{"compound": "Pb2Bi2S5", "space_group": "P-3m1", "method": "ML-r2SCAN+rVV10 shifted to the HSE06 gap", "direct absorption onset at α = 1 μm⁻¹ [eV]": 1.61}
{"compound": "Ba5V3O12Br", "space_group": "P63/m", "method": "ML-DFT (r2SCAN)", "phonon free energy at 298 K [meV atom⁻¹]": 16}
{"compound": "BiRhPoO6", "space_group": "P-31c", "method": "ML-DFT (r2SCAN)", "B/G": 2.16}
{"compound": "Y2Ta3Ir7", "space_group": "C2", "method": "ML-DFT (r2SCAN)", "ε″ (interband, 2 eV)": 24.9}
{"compound": "Li₂Sc₉AgTe₄Se₈", "space_group": "I4/mmm, #139", "method": "ML-r2SCAN+rVV10", "Young's modulus [GPa]": 98}
{"compound": "Mg2BeCdHgSe5", "space_group": "Imm2", "method": "ML-r2SCAN+rVV10 shifted to the HSE06 gap", "direct absorption onset at α = 1 μm⁻¹ [eV]": 2.13}
{"compound": "LiSnP3O9", "space_group": "P-1", "method": "ML-hybrid DFT (HSE06)", "R (below Eg)": 0.0609}
{"compound": "CdCeV₂O₈", "space_group": "C2/m, #12", "method": "ML-DFT (r2SCAN)", "estimated direct gap Eg^dir [eV]": 2.05}
{"compound": "Ni3S2", "space_group": "R32", "method": "ML-DFT (r2SCAN)", "vl [km/s]": 6.09}
{"compound": "Au3Li", "space_group": "I4/mmm", "method": "ML-DFT (r2SCAN)", "elastic tensor component C44 [GPa]": 37.3}
{"compound": "NaBiS2", "space_group": "R-3m", "method": "ML-r2SCAN shifted to the HSE06 gap + spin-orbit coupling", "n∞": 3.04}
{"compound": "LaRh₂Sn", "space_group": "P6̄, #174", "method": "ML-DFT (r2SCAN)", "lowest volume plasmon energy Ep [eV]": 12.4}